Machine-learning estimates, not calculations

sapphire (Al2O3), 1NN complex of the Hf_Al substitutional defect with an interstitial Fe atom by ML-predicted HSE06 (remark: shallow levels aren't counted) -> position of the 0/-1 level above the VBM 7.18 eV
rock-salt MgO, Al atom occupying a Mg site paired with Sn on the Mg site by surrogate HSE06 (remark: shallow levels aren't counted) -> thermodynamic charge transition level (+3/+1) from the valence band 4.12 eV
w-AlN, nearest-neighbor pair of sodium substituting for aluminum and magnesium in place of one aluminum atom by estimated HSE06 (remark: shallow levels aren't counted) -> energy of the -1/-2 transition above the valence band top 1.69 eV
β-Ga2O3, nearest-neighbor pair of an O atom at an interstitial site and a vacancy on the Ga site by ML-predicted HSE06 (remark: shallow levels aren't counted) -> transition level for -1/-2 relative to the VBM 2.46 eV